Values estimated by a neural network for materials that may not exist

When the calcium aluminum niobium oxide CaAlNbO5 [No. 15] is calculated with ML-r2SCAN + SOC, the SOC-corrected r2SCAN band gap is 3.71 eV.
When the cesium zinc selenide Cs2Zn3Se4 [No. 72] is calculated with ML-r2SCAN + SOC, the SOC-corrected r2SCAN band gap is 2.74 eV.
When the barium silver tin fluoride BaAgSnF7 [No. 62] is calculated with ML-r2SCAN + SOC, the SOC-corrected r2SCAN band gap is 2.76 eV.
We ran ML-r2SCAN + SOC on AlPSe4 [No. 14] and found that its SOC-corrected r2SCAN band gap is 1.83 eV.
We ran ML-r2SCAN + SOC on CsMgScCl6 [P-31c] and found that its SOC-corrected r2SCAN band gap is 4.66 eV.
When the lanthanum bismuth oxide LaBiO3 [No. 148] is calculated with ML-r2SCAN + SOC, the SOC-corrected r2SCAN band gap is 3.01 eV.
We ran ML-r2SCAN + SOC on Sr6WO12B2 [No. 63] and found that its SOC-corrected r2SCAN band gap is 3.38 eV.
When the thallium indium chloride TlInCl4 [No. 62] is calculated with ML-r2SCAN + SOC, the SOC-corrected r2SCAN band gap is 3.85 eV.
We ran ML-r2SCAN + SOC on K3Gd3P4S16 [P21] and found that its SOC-corrected r2SCAN band gap is 2.41 eV.
When ordered RbMgAl0.5Ga0.5P2 [No. 14] is calculated with ML-r2SCAN + SOC, the SOC-corrected r2SCAN band gap is 1.77 eV.
When Ta7H18C6SeN14O2 [P-1] is calculated with ML-r2SCAN + SOC, the SOC-corrected r2SCAN band gap is 0.69 eV.
We ran ML-r2SCAN + SOC on RbPa(LaO3)2 [C2/c] and found that its SOC-corrected r2SCAN band gap is 3.53 eV.
When Sn5InPuK2O15 [No. 225] is calculated with ML-r2SCAN + SOC, the SOC-corrected r2SCAN band gap is 1.10 eV.
When Ag3AuS2 [R-3m] is calculated with ML-r2SCAN + SOC, the SOC-corrected r2SCAN band gap is 1.74 eV.
We ran ML-r2SCAN + SOC on SnBaOC [No. 29] and found that its SOC-corrected r2SCAN band gap is 1.25 eV.
We ran ML-r2SCAN + SOC on the radium yttrium oxide RaY2O4 [No. 63] and found that its SOC-corrected r2SCAN band gap is 3.31 eV.